Learned estimates of DFT results (not calculations):

[ML-HSE06 hybrid DFT] KSbP₂O₈ in R3̄: estimated band gap = 5.2 eV
[ML-r2SCAN+rVV10] SiO₂(101) (I4̄2d) with a cubic NaF(100) overlayer, lattice match 3 (remark: this method failed a lab check): work of separation = 1.1 J/m²
[ML-r2SCAN meta-GGA] Tc₃Ca/amorphous Al₂O₃ (remark: a learned potential made the glass): unrelaxed work of separation = 2.2 J/m²
[ML-r2SCAN meta-GGA] Pt8AlSi2 in C2/m: shear modulus = 55 GPa
[ML-r2SCAN meta-GGA] copper sulfate in P2₁/m, at T = 300 K: isotopically pure lattice thermal conductivity = 2.4 W/(m K)
[ML-DFT-LDA] Ti3Al in Cmcm, (110) surface: work function = 4.1 eV
[ML-HSE06 + spin-orbit coupling] Ga₀.₇₅Al₀.₂₅As/ZnTe₀.₄₃₇₅S₀.₅₆₂₅ heterostructure on a (001) Zn₀.₉₃₇₅Cd₀.₀₆₂₅S substrate (remark: this method failed a lab check): hole barrier from the first layer into the second = 0.3 eV
[ML-r2SCAN meta-GGA] Pt₃Pd₄AgSr₂ in P4̄m2: shear modulus = 35 GPa
[ML-r2SCAN meta-GGA] Pd8Ga2Sn in Immm: energy of formation = -0.5 eV per atom
[ML-r2SCAN meta-GGA] a-SiO₂/a-HfO₂ interface with Sn–Ba oxide interlayer (cation ratio 75:25) (remark: a learned potential made the glass; this method failed a lab check; the HfO2 is largely crystalline): threshold shift = -0.44 V
[an ML model of the study of adsorption in HSE06+D4 (starting from r2SCAN+rVV10's structures)] Hf₆MgN₄(130) surface in Cmcm: adsorption energy of H by HSE06+D4 = -1.3 eV
[ML-r2SCAN meta-GGA] HfAs2 in Pnma, Hf and As on each other's sites, charge: 0: energy to exchange two nearby atoms = 3.5 eV